Estimated by a model fitted to DFT

Si, $\mathrm{Na_{i}}$–$\mathrm{Se_{Si}}$ complex by surrogate HSE06 -> E$_{b}$ for neutral defects (positive = bound) 0.57 eV